## LaRhPtAl₂ (space group P4/nmm)
ML-r²SCAN results
Debye temperature: 269 K

## RbNaLiPo₃Rh₃Br₆ (space group C2/m)
ML-r2SCAN+rVV10 results
electron density of states mass: 1.36 m_e